Se64Te30Si6 glass by ML-r2SCAN with HSE06's shift (remark: a learned potential made the glass; this method failed a lab check) => estimated Eg (Tauc) 0.94 eV
La2SnAl3 in R-3m, (11-23) surface by ML-r²SCAN => work function Φ 3.40 eV
PdPt3S4 in P42/m by ML-r²SCAN => hole effective mass mp* 0.95 m₀
CuGeAsTe in Pca21, neutral vacancy on the Te sublattice (V_Te), Te-rich growth conditions by ML-r2SCAN+rVV10 => defect formation energy 1.81 eV
amorphous Ge25Si4Se71 by ML-r2SCAN+D3 (remark: a learned potential made the glass) => energy of formation -0.18 eV atom⁻¹
Ca4YSbTe4 in I4/m by ML-HSE06+D3 => estimated band-gap energy 1.22 eV
ZnCd3Te4 in Amm2, Cd-on-Te antisite (Cd_Te) by ML-DD-RSH-CAM (remark: further charges may be stable) => (0/−1) charge transition level above the VBM 1.85 eV
monolayer MoSi2N4 on TiTe2 by ML-r2SCAN+rVV10 => work per unit area to rigidly separate the interface 0.28 J/m^2
Ce15Pa5Si12 in I4/mcm by ML-r2SCAN+rVV10 => G 40.2 GPa
Rh5CuZn6 (112) in Immm by ML-r²SCAN => surface energy σ 1.80 J/m^2
InNbF6 in Fm-3m by ML-HSE => estimated band-gap energy 4.09 eV
ZrO2-WO3 glass (molar ratio 80:20) by ML-r2SCAN+rVV10 (remark: a learned potential made the glass) => Young's modulus of elasticity 109 GPa